Neural-network predictions for possibly hypothetical materials (not simulated directly):

According to ML-r²SCAN+rVV10, monolayer HfSe2 on Ru(11-20) has an unrelaxed work of separation W_sep of 2.11 J m-2.

According to ML-r²SCAN+rVV10, monolayer InSe on Ag(110) has an unrelaxed work of separation W_sep of 0.62 J m-2.

According to ML-r²SCAN+rVV10, the TaN (100)–ML phosphorene interface has an unrelaxed work of separation W_sep of 2.99 J m-2.

At the ML-r²SCAN+rVV10 level, the Bi (0001)–ML MoSi2N4 interface shows an unrelaxed work of separation W_sep of 0.24 J m-2.

At the ML-r²SCAN+rVV10 level, monolayer ZrSe2 on Mg(0001) shows an unrelaxed work of separation W_sep of 0.76 J m-2.

At the ML-r²SCAN+rVV10 level, the Nb2CS2–ML WSi2N4 interface shows an unrelaxed work of separation W_sep of 0.34 J m-2.

At the ML-r²SCAN+rVV10 level, the ZrN (100)–ML GaS interface shows an unrelaxed work of separation W_sep of 1.45 J m-2.

According to ML-r²SCAN+rVV10, monolayer PdS2 on RhTe2 has an unrelaxed work of separation W_sep of 0.32 J m-2.

At the ML-r²SCAN+rVV10 level, the TiN (100)–ML HfSe2 interface shows an unrelaxed work of separation W_sep of 0.90 J m-2.

According to ML-r²SCAN+rVV10, the Td-MoTe2–ML Bi2Te3 interface has an unrelaxed work of separation W_sep of 0.25 J m-2.

At the ML-r²SCAN+rVV10 level, the TiS2–ML ZrSe3 interface shows an unrelaxed work of separation W_sep of 0.30 J m-2.

At the ML-r²SCAN+rVV10 level, monolayer BiOCl on Ti2CCl2 shows an unrelaxed work of separation W_sep of 0.22 J m-2.

According to ML-r²SCAN+rVV10, the WSi2 (110)–ML ZrS3 interface has an unrelaxed work of separation W_sep of 1.77 J m-2.

According to ML-r²SCAN+rVV10, monolayer MoTe2 on Pb(100) has an unrelaxed work of separation W_sep of 0.38 J m-2.

According to ML-r²SCAN+rVV10, the Bi (01-12)–ML BiOBr interface has an unrelaxed work of separation W_sep of 0.25 J m-2.

According to ML-r²SCAN+rVV10, the CoSi2 (111)–ML BiOI interface has an unrelaxed work of separation W_sep of 0.28 J m-2.

At the ML-r²SCAN+rVV10 level, the Cu (100)–ML antimonene interface shows an unrelaxed work of separation W_sep of 1.25 J m-2.

At the ML-r²SCAN+rVV10 level, monolayer PtSe2 on Tl(10-10) shows an unrelaxed work of separation W_sep of 0.53 J m-2.

At the ML-r²SCAN+rVV10 level, the NbSe2–ML BiOBr interface shows an unrelaxed work of separation W_sep of 0.23 J m-2.

According to ML-r²SCAN+rVV10, monolayer SnS on VTe2 has an unrelaxed work of separation W_sep of 0.35 J m-2.

At the ML-r²SCAN+rVV10 level, the TaN (100)–ML GaTe interface shows an unrelaxed work of separation W_sep of 1.34 J m-2.

According to ML-r²SCAN+rVV10, the AuIn2 (111)–ML WSi2N4 interface has an unrelaxed work of separation W_sep of 0.30 J m-2.

At the ML-r²SCAN+rVV10 level, the TiS2–ML WSSe (Se side down) interface shows an unrelaxed work of separation W_sep of 0.30 J m-2.

At the ML-r²SCAN+rVV10 level, the NbN (100)–ML WSi2N4 interface shows an unrelaxed work of separation W_sep of 0.57 J m-2.